To the reader: each result here is what a machine-learned model estimates the named functional would give, not a calculation or measurement. Some random noise has been added.

For the Zn_Si substitutional defect and one Pt atom in an interstitial position side by side in SiGe, ML-estimated HSE06 gives the defect binding energy (pair and separate parts all uncharged, positive means bound) as 1.7 eV.
Checked the ML-estimated HSE06 binding energy (drop in energy from two distant neutral defects to one neutral pair) for the nearest-neighbour pair of Se at a site normally held by O and interstitial Nb in rutile SnO2 and got about 0.25 eV.
Property: trap binding energy (last interstitial only, all species neutral, positive if trapped); system: Si containing the H interstitial attached to a vacancy whose nearest neighbours include four Se; ML-estimated HSE06 value: 1.5 eV.
ML-estimated r2SCAN predicts the interfacial segregation energy (energy at the preferred interface site, taking the semiconductor interior as zero) for Mo on SiGe(001) with the Pd interstitial at the interface (remark: an idealized interface) to be about -1.9 eV.
For a system consisting of a defect pair in bixbyite Y2O3 with the Ru interstitial next to Bi occupying one O site, the ML-estimated HSE06 pair dissociation energy (energy needed to split the neutral pair into isolated neutral defects) is 3.3 eV.
We consider Zn(0001) on NbB(111) (CrB structure) with an amount of S equivalent to 0.43 ML between them (remark: this method has passed no lab check, and failed one on pairs that react), for which the ML-estimated r2SCAN+rVV10 relaxed work of separation (cost per unit area of detaching the film, with the impurity on the more favourable face) is about 0.60 J/m².
The ML-estimated r2SCAN result for the work of separation of a layer of Ru(0001) on a substrate of B-ended ScB2(11-21) (aluminium diboride structure) with 2.4e14 B atoms per square centimetre sandwiched between them (remark: not checked against measurements) is about 4.8 J/m².
For the first-neighbour pair formed by a single vanadium interstitial and the Sc-on-Al substitution in LaAlO3, ML-estimated HSE06 gives the binding energy (separated minus paired, all defects neutral) as about 0.8 eV.
For CuPd(110) deposited over 1.1e15 O atoms per square centimetre on zircon-type YVO4(100) (remark: this method failed a lab check: a work of adhesion's change between two substrates), the relaxed separation work (lower of the values for leaving the impurity on the film or on the substrate) at the ML-estimated r2SCAN+rVV10 level of theory is 0.7 J/m2.
Q: What is the ML-estimated r2SCAN interface segregation energy (lowest-energy interface site minus semiconductor bulk site) for the Na_i defect at the plane of contact between Re and Si(001) (remark: an idealized interface)? A: -1.4 eV.
Next is CoAl(110)/ε-TaN-type TaN(11-20) with 1/4 ML of Cl between film and substrate (remark: this method has passed no lab check, and failed one on pairs that react), where ML-estimated r2SCAN+rVV10 puts the relaxed separation work at 0.31 J/m2.
The entry for the nearest-neighbour pair of the S adatom and an added Fe atom on top of the layer in monolayer MoSe2 (remark: all defects neutral) records the ML-estimated HSE06 defect-defect binding energy as 2.9 eV.
The short answer is that the ML-estimated r2SCAN dopant segregation energy for the Bi-on-Si substitution at the buried interface of amorphous Hf0.7Ga0.3O1.85-covered SiGe3(001) (remark: an idealized interface; a learned potential made the glass) is about -0.6 eV.
Entry for a vacancy with one As and one Se on neighbouring lattice sites in Ge: ML-estimated HSE06 total complex binding energy (summed formation energies of the neutral constituents minus that of the neutral cluster) = about 3.57 eV.
Method: ML-estimated HSE06; property: neutral-pair binding energy; structure: a pair of adjacent defects in monolayer MoTe2 comprising a single Hf atom replacing Te and Sb at a site normally held by Mo; value: 2.2 eV.
